Surrogate-model predictions

GaSb (110) with a ZrSi2 (010) overlayer; ML-estimated r2SCAN+rVV10 (remark: this method failed a lab check: work of separation); work per unit area to separate the interface into two free surfaces 1.88 J m-2
Ru (10-10) with a TiSi2 (111) (Fddd) overlayer; ML-estimated r2SCAN+rVV10; work per unit area to separate the interface into two free surfaces 4.74 J m-2
Pt3Si (11-1) with a NbGe2 (10-10) overlayer; ML-estimated r2SCAN+rVV10; work per unit area to separate the interface into two free surfaces 3.28 J m-2
SrS2 (001) with a TiO2 (100) (P4_2/mnm) overlayer; ML-estimated r2SCAN+rVV10; work per unit area to separate the interface into two free surfaces 0.88 J m-2
ScAl3 (110) with a MnSb (10-11) overlayer; ML-estimated r2SCAN+rVV10; work per unit area to separate the interface into two free surfaces 2.21 J m-2
Cs (111) with a FeRh (110) overlayer; ML-estimated r2SCAN+rVV10; work per unit area to separate the interface into two free surfaces 0.82 J m-2
Ca (111)/Y-ended aluminium diboride-type YB2 (11−21) interface; ML-estimated r2SCAN+rVV10 (remark: this method has passed no lab check, and failed one on pairs that react); reversible work per unit area to separate the interface into two free surfaces 1.29 J m-2
HfGe2 (001) with a Ti6Ge5 (110) overlayer; ML-estimated r2SCAN+rVV10; work per unit area to separate the interface into two free surfaces 2.56 J m-2
Sr3Sn2O7 (100) with a SrO (100) overlayer; ML-estimated r2SCAN+rVV10; work per unit area to separate the interface into two free surfaces 0.62 J m-2
GaAs (111)A with a ThNi2 (0001) overlayer; ML-estimated r2SCAN+rVV10 (remark: this method failed a lab check: work of separation); work per unit area to separate the interface into two free surfaces 2.68 J m-2
Cu2GeTe3 (121) with an IrSi (011) overlayer; ML-estimated r2SCAN+rVV10; work per unit area to separate the interface into two free surfaces 1.32 J m-2
Zn2SnO4 (101) [spinel (111)] with a hexagonal MoTe2 (0001) overlayer; ML-estimated r2SCAN+rVV10; work per unit area to separate the interface into two free surfaces 0.59 J m-2
KCuO2 (110) with a WC (10-11) overlayer; ML-estimated r2SCAN+rVV10 (remark: this method failed a lab check: work of separation); work per unit area to separate the interface into two free surfaces 3.19 J m-2
Y (0001)/rock salt-type TiC (110) interface; ML-estimated r2SCAN+rVV10 (remark: this method has passed no lab check, and failed one on pairs that react); reversible work per unit area to separate the interface into two free surfaces 4.27 J m-2
P63/mmc Hf2S(10-12) on I4/mmm Na2HgO2(001); ML-estimated r2SCAN+rVV10 (remark: this method failed a lab check: work of separation); work per unit area to separate the interface into two free surfaces 2.25 J m-2
Rb2S (111) with a NbPd3 (112) overlayer; ML-estimated r2SCAN+rVV10 (remark: this method failed a lab check: work of separation); work per unit area to separate the interface into two free surfaces 0.63 J m-2
CuPd (110)/spinel-type ZnAl2O4 (001) interface; ML-estimated r2SCAN+rVV10 (remark: this method failed a lab check: a work of adhesion's change between two substrates); reversible work per unit area to separate the interface into two free surfaces 1.32 J m-2
W2B (211) with a Pt3Si (110) overlayer; ML-estimated r2SCAN+rVV10; work per unit area to separate the interface into two free surfaces 4.46 J m-2
cubic GeTe (111) with a SrCuAs (0001) overlayer; ML-estimated r2SCAN+rVV10; work per unit area to separate the interface into two free surfaces 1.52 J m-2
Cu3Au(111) on C-ended W2C(110) (ζ-Fe2N structure); ML-estimated r2SCAN+rVV10 (remark: this method has passed no lab check, and failed one on pairs that react); reversible work per unit area to separate the interface into two free surfaces 2.69 J m-2
tetragonal HfO2 (001) with a Lu (0001) overlayer; ML-estimated r2SCAN+rVV10 (remark: this method failed a lab check: work of separation); work per unit area to separate the interface into two free surfaces 2.29 J m-2
WS2 (0001) with an InN (11-20) overlayer; ML-estimated r2SCAN+rVV10; work per unit area to separate the interface into two free surfaces 0.43 J m-2
Lu2O3 (110) with a cubic ZnS (110) overlayer; ML-estimated r2SCAN+rVV10; work per unit area to separate the interface into two free surfaces 1.39 J m-2
PtSn2 (110) with a MoP (0001) overlayer; ML-estimated r2SCAN+rVV10; work per unit area to separate the interface into two free surfaces 3.39 J m-2